A fitted model's guesses for possibly hypothetical materials (not first-principles results):

Q: What does ML-r2SCAN+rVV10 with HSE06 band edges give for trigonal Co2AlSi2 (11-20)/cubic InN (100) (remark: this method failed a lab check)?
A: The Schottky barrier height for electrons is -0.74 eV.

Q: What does ML-r2SCAN+rVV10 with HSE06 band edges give for fcc Ag (100)/PbMoO3 (100) (Pm-3m), lattice match 2 (remark: this method failed a lab check)?
A: The Schottky barrier height for electrons is 0.27 eV.

Q: What does ML-r2SCAN+rVV10 with HSE06 band edges give for δ-Ni2Si (100)/cubic InAs (110) (remark: this method failed a lab check)?
A: The Schottky barrier height for electrons is -0.32 eV.

Task: estimate the ML-r2SCAN+rVV10 with HSE06 band edges result for β-Ta2N (10-10)/monoclinic As2Se3 (010), lattice match 2 (remark: this method failed a lab check).
Answer: Schottky barrier height for electrons 1.20 eV

Task: estimate the ML-r2SCAN+rVV10 with HSE06 band edges result for trigonal ZrTe2 (0001)/zinc-blende AlSb (110) (remark: this method failed a lab check).
Answer: Schottky barrier height for electrons 1.19 eV

Task: estimate the ML-r2SCAN+rVV10 with HSE06 band edges result for CsCl-type NdHg (110)/orthorhombic GeSe (100) (remark: this method failed a lab check; 4f levels left out).
Answer: Schottky barrier height for electrons 0.37 eV

Q: What does ML-r2SCAN+rVV10 with HSE06 band edges give for AuCu3-type TmIn3 (110)/rhombohedral NaHF2 (01-12) (remark: this method failed a lab check; 4f levels left out)?
A: The Schottky barrier height for electrons is 1.24 eV.

Q: What does ML-r2SCAN+rVV10 with HSE06 band edges give for rutile IrO2 (110)/tetragonal ScVO4 (101) (remark: this method failed a lab check)?
A: The Schottky barrier height for electrons is 1.52 eV.

Task: estimate the ML-r2SCAN+rVV10 with HSE06 band edges result for orthorhombic Ag3Sn (001)/orthorhombic GeAsSe (001) (remark: this method failed a lab check).
Answer: Schottky barrier height for electrons 0.59 eV

Task: estimate the ML-r2SCAN+rVV10 with HSE06 band edges result for D03 LaMg3 (100)/ε-GaSe (0001) (remark: this method failed a lab check).
Answer: Schottky barrier height for electrons 0.86 eV

Q: What does ML-r2SCAN+rVV10 with HSE06 band edges give for rhombohedral MoB2 (10-14)/cubic InP (110) (remark: this method failed a lab check)?
A: The Schottky barrier height for electrons is 0.24 eV.

Q: What does ML-r2SCAN+rVV10 with HSE06 band edges give for hexagonal Dy (10-10)/α-SrBr2 (001) (remark: this method failed a lab check; 4f levels left out)?
A: The Schottky barrier height for electrons is 1.06 eV.

Task: estimate the ML-r2SCAN+rVV10 with HSE06 band edges result for fcc Al (111)/Zn3As2 (10-11) (P-3m1) (remark: this method failed a lab check).
Answer: Schottky barrier height for electrons 0.31 eV

Q: What does ML-r2SCAN+rVV10 with HSE06 band edges give for P63/mmc TiSe(10-10) on Cmc21 Y3GaO6(110) (remark: this method failed a lab check)?
A: The Schottky barrier height for electrons is 1.72 eV.

Task: estimate the ML-r2SCAN+rVV10 with HSE06 band edges result for hexagonal La (0001)/cubic GeTe (110) (remark: this method failed a lab check).
Answer: Schottky barrier height for electrons 0.27 eV

Q: What does ML-r2SCAN+rVV10 with HSE06 band edges give for orthorhombic CaAg (001)/rhombohedral RbHoO2 (0001) (remark: this method failed a lab check; 4f levels left out)?
A: The Schottky barrier height for electrons is 4.40 eV.

Task: estimate the ML-r2SCAN+rVV10 with HSE06 band edges result for antifluorite Rh2P (110)/rhombohedral CaCN2 (11-20), lattice match 2 (remark: this method failed a lab check).
Answer: Schottky barrier height for electrons 2.72 eV

Q: What does ML-r2SCAN+rVV10 with HSE06 band edges give for bcc Ta (100)/orthorhombic Sr2Nb2O7 (010) (remark: this method failed a lab check)?
A: The Schottky barrier height for electrons is 0.00 eV.

Task: estimate the ML-r2SCAN+rVV10 with HSE06 band edges result for trigonal Ti2O (01-11)/rhombohedral Sb2Te2Se (0001) (remark: this method failed a lab check).
Answer: Schottky barrier height for electrons -0.31 eV

Q: What does ML-r2SCAN+rVV10 with HSE06 band edges give for hexagonal Sm (0001)/trigonal CaZn2As2 (0001) (remark: this method failed a lab check; 4f levels left out)?
A: The Schottky barrier height for electrons is 0.65 eV.

Q: What does ML-r2SCAN+rVV10 with HSE06 band edges give for Fm-3m ScSe(100) on Pnma YScO3(001) (remark: this method failed a lab check)?
A: The Schottky barrier height for electrons is 2.16 eV.

Q: What does ML-r2SCAN+rVV10 with HSE06 band edges give for cubic Laves phase PrPt2 (110)/antiperovskite Na3OCl (100) (remark: this method failed a lab check; 4f levels left out)?
A: The Schottky barrier height for electrons is 0.28 eV.

Task: estimate the ML-r2SCAN+rVV10 with HSE06 band edges result for P63/mmc Nb2GaC(0001) on I4/mmm Ba2ZrS4(001) (remark: this method failed a lab check).
Answer: Schottky barrier height for electrons -1.03 eV

Task: estimate the ML-r2SCAN+rVV10 with HSE06 band edges result for P63/mmc Mg(0001) on R-3m RbHoS2(10-14) (remark: this method failed a lab check; 4f levels left out).
Answer: Schottky barrier height for electrons 0.63 eV